copper magnesium selenide CuMgSe2 (space group P4/mmm)
functional: ML-r2SCAN
highest plasma frequency ω_p in any direction: 4.92 eV

SrLaGeC (space group Cmcm)
functional: ML-r2SCAN
highest plasma frequency ω_p in any direction: 3.96 eV

lanthanum silver sulfide La2AgS4 (space group Pmc21)
functional: ML-r2SCAN
highest plasma frequency ω_p in any direction: 3.91 eV

Mg7In2Al2 intermetallic (space group C2/m)
functional: ML-r2SCAN
highest plasma frequency ω_p in any direction: 6.49 eV

radium nitride RaN2 (space group C2/c)
functional: ML-r2SCAN
highest plasma frequency ω_p in any direction: 2.64 eV

ordered Sc4Ge2.5Si0.5 (space group I-4)
functional: ML-r2SCAN
highest plasma frequency ω_p in any direction: 0.70 eV

lanthanum molybdenum germanide LaMoGe3 (space group P63/mmc)
functional: ML-r2SCAN
highest plasma frequency ω_p in any direction: 2.93 eV

Y8CuAg2 (space group C2/m)
functional: ML-r2SCAN
highest plasma frequency ω_p in any direction: 2.05 eV

titanium silicide Ti3Si2 (space group R-3m)
functional: ML-r2SCAN
highest plasma frequency ω_p in any direction: 3.25 eV

Ni2AuAl3 intermetallic (space group P-4m2)
functional: ML-r2SCAN
highest plasma frequency ω_p in any direction: 7.29 eV

Ba5Sc3GeAu2 (space group P3m1)
functional: ML-r2SCAN
highest plasma frequency ω_p in any direction: 1.66 eV

TaRh2 intermetallic (space group Pnma)
functional: ML-r2SCAN
highest plasma frequency ω_p in any direction: 3.11 eV

gadolinium strontium germanide Gd2Sr3Ge5 (space group Ibam)
functional: ML-r2SCAN
highest plasma frequency ω_p in any direction: 2.46 eV

PAs3 (space group R-3m)
functional: ML-r²SCAN+rVV10
highest plasma frequency ω_p in any direction: 2.81 eV

Th3Nb intermetallic (space group Amm2)
functional: ML-r2SCAN
highest plasma frequency ω_p in any direction: 4.75 eV

calcium nickel rhodium phosphide CaNiRhP2 (space group Cm)
functional: ML-r2SCAN
highest plasma frequency ω_p in any direction: 3.55 eV

Y4Rh3Zn intermetallic (space group Pmmm)
functional: ML-r2SCAN
highest plasma frequency ω_p in any direction: 4.96 eV

La4YSn3 intermetallic (space group I4/mcm)
functional: ML-r2SCAN
highest plasma frequency ω_p in any direction: 2.18 eV

La3Y3Fe4Pd8Rh5 (space group P-62m)
functional: ML-r2SCAN
highest plasma frequency ω_p in any direction: 2.74 eV

CaYRhGa (space group P4mm)
functional: ML-r2SCAN
highest plasma frequency ω_p in any direction: 4.93 eV

YRh5Ag4 intermetallic (space group P4/mmm)
functional: ML-r2SCAN
highest plasma frequency ω_p in any direction: 4.94 eV

Ca8InGa2 intermetallic (space group C2/m)
functional: ML-r2SCAN
highest plasma frequency ω_p in any direction: 1.88 eV

Y3ScAl5Pt4 (space group P4mm)
functional: ML-r2SCAN
highest plasma frequency ω_p in any direction: 4.74 eV

calcium yttrium bismuth oxide CaY2BiO6 (space group P21/c)
functional: ML-r2SCAN
highest plasma frequency ω_p in any direction: 0.87 eV

technetium palladium selenide TcPd2Se3 (space group Cc)
functional: ML-r2SCAN
highest plasma frequency ω_p in any direction: 2.34 eV

Y2Sc4Mn2PdPt6 (space group Cm)
functional: ML-r2SCAN
highest plasma frequency ω_p in any direction: 3.11 eV

Mg2VGa intermetallic (space group Fmm2)
functional: ML-r2SCAN
highest plasma frequency ω_p in any direction: 2.83 eV

Ca2Ge4InAs3 (space group P-4m2)
functional: ML-r2SCAN
highest plasma frequency ω_p in any direction: 4.86 eV

SrCu2Sn intermetallic (space group P63/mmc)
functional: ML-r2SCAN
highest plasma frequency ω_p in any direction: 5.64 eV

palladium platinum phosphide PdPtP (space group P3)
functional: ML-r2SCAN
highest plasma frequency ω_p in any direction: 2.62 eV

Fe7Au2 (space group P-31m)
functional: ML-r2SCAN
highest plasma frequency ω_p in any direction: 6.14 eV

NbSbTe4 (space group Cmc21)
functional: ML-r²SCAN+rVV10
highest plasma frequency ω_p in any direction: 1.67 eV